Calculated results with some random noise added

At the approximate HSE06 level, Zr_In with a neighbouring V_In carrying total charge -2 in InP [F-43m] (zinc-blende) shows a hopping barrier for long-range diffusion (in all three dimensions) of 1.19 eV.
At the approximate r2SCAN level, La on interstitial sites, q = +3 in Si2N2O (orthorhombic) shows an activation energy for migration (along [0 0 1]) of 2.08 eV.
According to approximate r2SCAN, Zn substituting Rh and migrating via a Rh vacancy in Rh (fcc) has a kinetic barrier to long-range diffusion (in all three dimensions) of 1.5 eV.
According to approximate HSE06, vanadium migration by the interstitial mechanism in SiC [F-43m] (3C, charge +2, unpaired electrons: 3) (remark: If the spin changes on the way, to 1 unpaired electrons, the barrier in r2SCAN could be as low as 2.49 eV; If the spin changes on the way, to 1 unpaired electrons, the barrier in HSE06 could be as low as 2.58 eV) has a 3D migration energy barrier Em of 2.75 eV.